NiZn₂O₄ (210) surface (space group P4₁22), from the bulk band edges by ML-r2SCAN+U => ionisation energy 6.49 eV
P₂O₅ (001) surface (space group P2₁/m), from the bulk band edges by ML-HSE06 => ionisation energy 10.87 eV
GaB3O6 (space group R-3), (10-11) surface, from the bulk band edges by ML-HSE06 => ionisation energy 9.56 eV
MgTeS₄ (001) surface (space group P2/c), from the bulk band edges by ML-r²SCAN => ionisation energy 5.75 eV
VN₅S (101) surface (space group Pnma), from the bulk band edges by ML-r2SCAN+U => ionisation energy 6.22 eV
ordered Cd₀.₁₂₅Mg₀.₈₇₅Se (110) surface (space group F4̄3m), from the bulk band edges by ML-HSE06 => ionisation energy 6.78 eV
KPO₃ (102̄) surface (space group P2₁/c), from the bulk band edges by ML-r²SCAN => ionisation energy 6.38 eV
YZnCO₃Br₂ (101̄2) surface (space group P6₃/m), from the bulk band edges by ML-r²SCAN => ionisation energy 7.15 eV